CsSn2Ru3Br14 is known to have a room-temperature ML-estimated thermal conductivity λ of 0.52 W/(m K).